Approximate values: calculated results with some random noise added.

We consider Cu_i at the Ge/Si(001) heterointerface (1.69 x 10^14 cm^-2) (remark: another sort of site lies lower), for which the approximate r²SCAN partition energy ΔE_part (in Ge relative to in Si) is 0.54 eV.
According to approximate dielectric-dependent hybrid with spin–orbit coupling, the valence band offset (first layer relative to the second layer) for the interface of β-Al0.25In0.25Ga1.5O3 with β-Ga2O3, strained to β-Ga2O3 (010) (remark: this method failed a lab check: barrier for holes) equals about -0.02 eV.
For the La-Cl pair (LaZr–ClO) in baddeleyite (O2Zr), the approximate r²SCAN E(4+/2+) - E_VBM is about 0.00 eV.
Modelling N on O's site next to a vacancy of O in monoclinic ZrO2 (P21/c) with approximate r²SCAN, one finds that the metastable E(4+/3+) - E_VBM is 0.5 eV.
The entry for the interface between Ti3AlC2 and ZnSe(110) (remark: this method failed its lab check) records the approximate r²SCAN with HSE06 band edges Schottky barrier Φ_n as 0.49 eV.
Approximate r²SCAN+rVV10 with HSE06 band edges conduction band offset (film relative to the substrate) for cubic CsPbBr3(100)/orthorhombic Ba3P4(010): about -0.1 eV.
Based on approximate r²SCAN, the upper limit of the migration energy for three-dimensional diffusion for Ge migration by the interstitial mechanism in YF3 (Pnma, orthorhombic, charge +4) is estimated at 2.11 eV.
For GeS/BiOI bilayer (remark: this method failed a lab check: barrier for holes), the approximate r²SCAN+rVV10 with HSE06 band edges valence band offset (bottom layer relative to the top layer) is about -1.05 eV.
Modelling BiTeCl/GaSe bilayer with approximate r²SCAN+rVV10 with HSE06 band edges, one finds that the conduction band offset (top layer relative to the bottom layer) is -1.82 eV.
As for Ge on Si's site next to Hf on Si's site in β-Si3N4 (P63/m), the E(0/2-) - E_VBM with approximate r²SCAN comes out at 3.7 eV.
Approximate r²SCAN puts the unrelaxed work of adhesion for Zr3Pt/amorphous SiO2 (remark: a learned potential made the glass) at 3.13 J/m².
With the approximate r²SCAN functional, the interfacial segregation energy relative to bulk GaAs for Al0.25Ga0.75As on (001) GaAs with Sb substitution for As at the interface (0.78 x 10^14 cm^-2) works out to about 0.04 eV.
Result for Au with As in solid solution (500 K), approximate r²SCAN level, Gibbs free energy of grain boundary segregation: -0.17 eV.
The predicted segregation energy relative to bulk germanium for Li in an interfacial interstitial site of the Si0.5Ge0.5/Ge(001) heterostructure (1.55 x 10^14 cm^-2) (remark: the alloy is an ordered stand-in), using approximate r²SCAN, is about -0.09 eV.
Approximate HSE puts the energy change on moving from the main interface site to an interstitial site in the interface for Br in an interfacial interstitial site of the GaP/Si(001) heterostructure (1.69 x 10^14 cm^-2) at about -0.05 eV.
